ML-r²SCAN predicts that Ti3PdC (space group Imma) has a plasma frequency of 2.37 eV.

ML-r²SCAN predicts that Pt₄MgPd₂Si₃ (space group P-4m2) has a plasma frequency of 4.59 eV.

ML-r²SCAN gives Ni₄Ga₆NbSb (space group P4/mmm) a plasma frequency of 4.35 eV.

ML-r²SCAN predicts that Hf13SiSn3N5 (space group Cmcm) has a plasma frequency of 2.76 eV.

ML-r²SCAN gives Co4FePt3 (space group Immm) a plasma frequency of 5.54 eV.

ML-r²SCAN gives Sr₂Au₄Ge₃Bi (space group C2/m) a r2SCAN plasma frequency of 4.11 eV.

ML-r²SCAN predicts that Pt₄PdCa₂Si₃ (space group P-3m1) has a plasma frequency of 4.77 eV.

ML-r²SCAN gives Sc2Ta5S9 (space group P4/mmm) a plasma frequency of 2.86 eV.

ML-r²SCAN gives Fe4Pd4Ga3 (space group C2/c) a plasma frequency of 4.56 eV.

ML-r²SCAN gives EuHf15Mn12Co3Cu5 (space group Fdd2) a plasma frequency of 1.70 eV.

ML-r²SCAN gives Pd₅Mg (space group Cmmm) a plasma frequency of 4.92 eV.

ML-r²SCAN+rVV10 predicts that RhLa₃NTe (space group P2₁/m) has a plasma frequency of 1.93 eV.